- Mn2Pt5Sr [P4/mmm]: ML-r²SCAN plasmonic quality −ε1/ε2 at 633 nm 0.05
- YMg4Ga [Cmmm]: ML-r²SCAN Poisson ratio 0.260
- AlAs3Mg2Sr [Pmma]: ML-r2SCAN+rVV10 transverse sound speed 2.91 km/s
- AgBaFS [P4/nmm], Gd_Ag defect, optimal growth conditions for forming the defect: ML-r2SCAN+rVV10 with HSE06 band edges (remark: further charges may be stable) formation energy with Fermi level at valence band top (charge +2) 0.04 eV
- BrC2OTa4 [P-6m2]: ML-r²SCAN mean interband ε2 from 800 to 2500 nm 34.4
- Cu2H8N4O12S3 [P2/c]: ML-r2SCAN+rVV10 distance to the next valence band 0.000 eV
- Li2S (110) [Fm-3m] on a Ca3SiO (110) [Pnma] substrate: ML-r2SCAN+rVV10 interface dipole -0.17 eV
- Zn (0001) on a WO3 (010) substrate: ML-r2SCAN+rVV10 spacing 2.07 Å
- P6Pt4Zr [C2/c]: ML-r²SCAN formation energy with spin-orbit coupling -0.79 eV/atom
- Cu8Ga4Y [I4/mmm]: ML-r²SCAN magnetisation 0.039 T
- Zn2AlO2N [Cmc21]: ML-r²SCAN zero point energy 73.0 meV/atom
- HfSc2Si18V18 [P6/mmm]: ML-r²SCAN net magnetic moment 0.000 μB/atom
- Hf4O10Zr [R-3m]: ML-r2SCAN shifted to the HSE06 gap onset of direct absorption at 1 per μm 5.75 eV
- RhScTi [P4mm]: ML-r²SCAN interband ε2 (5 eV) 10.2
- Ba3Nb2O8 (01-15) [R-3m] on a ZrSi2 (001) [Cmcm] substrate, fit 3: ML-r2SCAN+rVV10 shortest distance across 1.80 Å
- BaMgIn6 [I4/mmm]: ML-r²SCAN lowest plasmon 10.5 eV
- Br6NaSn2Tl [R3]: ML-r²SCAN r2SCAN gap without the coupling 2.84 eV
- V4Mn2Ru3 [P-3m1]: ML-r²SCAN highest plasma frequency 3.01 eV
- CrMn2O24Sb6Ti3 [R3]: ML-r2SCAN+U distance to the next valence band of its spin 0.070 eV
- Mn13Si3 [Pm-3m]: ML-r²SCAN hydrostatic bulk modulus 107 GPa
- AlGdPdZr [F-43m]: ML-r²SCAN hydrostatic bulk modulus 98 GPa
- H2La2SSe [P4mm], T = 300 K: ML-r²SCAN lattice thermal conductivity 6.5 W/(m K)
- La18Li2Sc9Se22Ta11 [C2/m]: ML-r2SCAN+rVV10 elastic constant (C33) 127 GPa
- Co2MgPd3 [Cmmm]: ML-r²SCAN plasmonic quality −ε1/ε2 at 633 nm 0.44